Surrogate-model predictions

Compound & Functional & Remark & Interfacial work of separation [J/m2] \\
\hline
Fm-3m YB12(100) on Pm-3m Sr3SnO(110) & ML-r2SCAN+rVV10 & - & 1.29 \\
P6_3/mmc Ti3Al(10-10)/Fm-3m Pt(100) interface & ML-r2SCAN+rVV10 & - & 6.34 \\
C2/m MnPS3(001)/P-3m1 MgO2H2(0001) interface & ML-r2SCAN+rVV10 & - & 0.26 \\
P6_3/mmc Ti(0001)/P6/mmm YCu5(10-10) interface & ML-r2SCAN+rVV10 & - & 3.58 \\
Cmce LaOS(201)/P2_1/c SrBiO3(10-1) interface & ML-r2SCAN+rVV10 & - & 1.15 \\
Fm-3m Cu(100)/P6_3/mmc Na3As(0001) interface & ML-r2SCAN+rVV10 & this method failed a lab check: work of separation & 0.99 \\
P6_3/mmc AgCoO2(0001)/Fm-3m SrCl2(110) interface & ML-r2SCAN+rVV10 & - & 0.69 \\
P4/nmm TmOI(001)/P-4m2 Ga2AsP(001) [zincblende (100)] interface & ML-r2SCAN+rVV10 & - & 0.38 \\
P4/mmm TaRu(111)/Pm-3m PrMg(110) interface & ML-r2SCAN+rVV10 & - & 3.34 \\
Pm-3m SrMg(110)/Pm-3m FeNi3(110) interface & ML-r2SCAN+rVV10 & - & 2.65 \\
F-43m Li2AgSb(100) on P-4m2 HgCdTe2(001) [zincblende (100)] & ML-r2SCAN+rVV10 & - & 0.99 \\
P-6m2 MoC(11-20)/P2_1/m ZrSe3(001) interface & ML-r2SCAN+rVV10 & this method failed a lab check: work of separation & 1.4 \\
P6_3/mmc Ti(0001)/C2/m AlNbO4(110) interface & ML-r2SCAN+rVV10 & this method failed a lab check: work of separation & 2.89 \\
Pm-3m VRh3(111)/P-6m2 ZrTe(10-10) interface & ML-r2SCAN+rVV10 & - & 1.88 \\
Pm-3m HoTl(100)/P6/mmm NbAu2(10-11) interface & ML-r2SCAN+rVV10 & - & 3.29 \\
R-3m NaRhO2(0001)/P6_3mc GaN(0001)A interface & ML-r2SCAN+rVV10 & - & 1.48 \\